Estimates, from a fitted model

For each compound: ML-estimated elastic constant C11 [GPa]; ML-estimated formation enthalpy [eV per atom]; ML-estimated Young's modulus [GPa]
intermetallic In0.33Pd0.67 = 195 -0.58 116
GeI = 24.0 -0.20 23.5
LiMgCl3 = 56 -2.17 39.9
lanthanum iridium oxide (La2Ir3O9) = 270 -1.96 167
Rh3Si = 349 -0.55 255
EuTi0.8Nb0.2O3 = 298 -3.41 228
Ag2Br4Pb = 30.7 -0.68 18.9
samarium chromium nitride (SmCr3N4) = 374 -0.97 319